A fitted model's guesses for materials that may not exist (not calculations)

| formula | theory | remark | effective gate work function φm,eff [eV] |
|---|---|---|---|
| AuBi/a-Al2O3 gate stack | ML-r2SCAN | a learned potential made the glass; this method failed a lab check | 4.26 |
| crystalline Ta3ZrC4/a-Al2O3 gate stack, interfacial oxygen 7 nm⁻² | ML-r2SCAN | a learned potential made the glass; this method failed a lab check | 4.27 |
| CoTi/a-HfSiO4 gate stack | ML-r2SCAN | a learned potential made the glass; this method failed a lab check | 3.98 |
| GaTa/a-SiO2 gate stack | ML-r2SCAN | a learned potential made the glass; this method failed a lab check | 4.34 |